ML estimates for possibly hypothetical materials (not first-principles results).

We ran ML-r2SCAN+rVV10 on Ca16SbAs3P4O4 (space group P-1, #2) (remark: without LO-TO splitting) and found that its ω_max(Γ) is 446 1/cm.